Surrogate-model predictions:

compound & space group & case & theory & remark & result \\
\hline
non-crystalline 47.6ZrO$_{2}$–44.3TiO$_{2}$–8.1Nb$_{2}$O$_{5}$ (mol%) & - & - & ML-r2SCAN+rVV10 & a learned potential made the glass & mass density 4.8 g/cm^3 \\
tetragonal Nb$_{4}$BBi$_{2}$ & I4/m, tetragonal & (101) facet & ML-DFT (r2SCAN) & - & workfunction 4.2 eV \\
rhombohedral ThNpSc$_{2}$Zn$_{2}$Ga$_{2}$ & R3m, rhombohedral & - & ML-r2SCAN, quasi-harmonic to first order & - & mean linear thermal expansion coefficient at 300 K from r2SCAN 13 ×10⁻⁶ K⁻¹ \\
a-Co$_{70}$La$_{20}$B$_{10}$ & - & - & ML-DFT (r2SCAN) & a learned potential made the glass; the modulus is about 15% above a fully relaxed glass's & Young's modulus 77 GPa \\
Si(111) covered by NiSb & - & - & ML-r2SCAN with HSE06 band edges & this method failed a lab check & n-type SBH 0.6 eV \\
monoclinic BaCa$_{3}$Ni$_{4}$(SO$_{4}$)$_{8}$ & C2, monoclinic & - & ML-DFT (PBEsol) & - & elastic shear modulus 35 GPa \\
cubic In$_{2}$O$_{3}$(100) on an orthorhombic La$_{3}$TaO$_{7}$(100) substrate & - & - & ML-r2SCAN+rVV10 with HSE06 band edges & - & VBM of In$_{2}$O$_{3}$ relative to La$_{3}$TaO$_{7}$ -0.8 eV \\
triclinic Gd$_{8}$AgSb$_{7}$O$_{24}$ & P$\bar{1}$, triclinic & (110) facet & ML-DFT (r2SCAN) & - & surface energy per unit area 0.6 J m-2 \\
chalcopyrite AgInTe$_{2}$ & - & magnesium replacing indium & ML-r2SCAN+rVV10 with HSE06 band edges & further charges may be stable & (0/1-) defect level above the top of the valence band 0.0 eV \\
SiO$_{2}$/HfO$_{2}$ (amorphous, oxide dipole layer with Ho/In = 50/50) & - & - & ML-DFT (r2SCAN) & a learned potential made the glass; this method failed a lab check; the HfO2 is largely crystalline & threshold voltage shift ΔV$_{th}$ -0.23 V \\
tetragonal Cs$_{2}$Ge$_{2}$Te & I4$_{1}$/amd, tetragonal & (110) facet & ML-r2SCAN+rVV10 & - & surface energy per unit area 0.2 J m-2 \\
Ge(110) covered by MoP & - & - & ML-r2SCAN with HSE06 band edges & this method failed a lab check & n-type SBH 0.5 eV \\
tetragonal Ca$_{2}$CuO$_{2}$I$_{2}$ & I4/mmm, tetragonal & at 300 kelvin & ML-r2SCAN+rVV10 & - & κ$_{lat}$ without phonon-isotope scattering 3 W/mK \\
GeO$_{2}$(101) (rutile structure)–Pb(111) interface & - & - & ML-r2SCAN+rVV10 with HSE06 band edges & - & n-type SBH 0.5 eV \\
C8H4O4Zn & P21/c & - & ML-r2SCAN+rVV10 & - & m$_{h}$* 9 m₀ \\
ScOCl & Pbcm & (100) surface & ML-DFT (r2SCAN) & - & valence band maximum below the vacuum level 8.2 eV \\